Estimated by a model fitted to DFT

[ML-predicted HSE06] monoclinic gallium oxide, Nb_Ga–Fe_Ga center: binding energy (positive if they attract) (Fe_Ga(0) + Nb_Ga(+2) → Fe_Ga–Nb_Ga(+2)) = 0.1 eV
[ML-HSE06] monoclinic ZrO2 [P21/c], Ba on Zr's site next to Y on Zr's site: binding energy (positive if they attract) (Fermi level at the conduction band's bottom) = -0.25 eV
[surrogate HSE06] diamond cubic Si [Fd-3m], interstitial Ni next to interstitial O: binding energy (positive if they attract) (Ni_i(0) + O_i(0) → Ni_i–O_i(0)) = 0.36 eV
[surrogate HSE06] baddeleyite-type hafnium oxide, La_Hf–Ag_Hf center: binding energy (positive if they attract) (Fermi level at the conduction band's bottom) = -0.28 eV
[ML-estimated HSE06] rhombohedral lanthanum aluminate [R3̄c], Se_O–Ge_Al center (remark: shallow levels aren't counted): transition level above valence band (+1/0) = 4.91 eV
[ML-HSE06] rutile titanium dioxide [P4₂/mnm], Y_Ti–P_Ti center (remark: shallow levels aren't counted): transition level above valence band (+2/+1) = 0.41 eV
[ML-predicted HSE06] rutile germanium dioxide [P4₂/mnm], V_Ge–Ca_Ge center: binding energy (positive if they attract) (Ca_Ge(-2) + v_Ge(0) → Ca_Ge–v_Ge(-2)) = 1.49 eV
[ML-estimated HSE06] germanium-I, Oᵢ–Te_Ge center: binding energy (positive if they attract) (between neutral defects) = 0.11 eV
[ML-estimated HSE06] bixbyite indium oxide [Ia3̄], Crᵢ migration, charge state +2: migration barrier = 1.26 eV
[ML-predicted HSE06] h-boron nitride [P6₃/mmc], N_B–La_B center (remark: shallow levels aren't counted): transition level above valence band (-1/-2) = 5.16 eV
[ML-estimated HSE06] zircon-type hafnium silicate, P_Hf–Ga_Hf center (remark: shallow levels aren't counted): transition level above valence band (+2/+1) = 0.09 eV
[ML-estimated HSE06] wurtzite aluminum nitride, Naᵢ–Ge_Al center: binding energy (positive if they attract) (between neutral defects) = 2.42 eV
[estimated HSE06] 2H-MoS2 [P63/mmc], Cl on S's site next to interstitial C: binding energy (positive if they attract) (Cl_S(+1) + C_i(+1) → Cl_S–C_i(+2)) = -0.15 eV
[surrogate HSE06] ordered Hf₀.₅Zr₀.₅O₂ [Pc], Ti_Hf–Sc_Zr center, ordered alloy: binding energy (positive if they attract) (Sc_Zr(-1) + Ti_Hf(-1) → Sc_Zr–Ti_Hf(-2)) = -0.1 eV
[ML-HSE06] alpha-quartz SiO2 [P3221], Ge on Si's site next to interstitial Li: binding energy (positive if they attract) (Fermi level at the valence band's top) = 0.02 eV
[ML-estimated HSE06] hexagonal lanthanum oxide, Feᵢ–Crᵢ center: binding energy (positive if they attract) (Cr_i(-1) + Fe_i(-2) → Cr_i–Fe_i(-3)) = 0.46 eV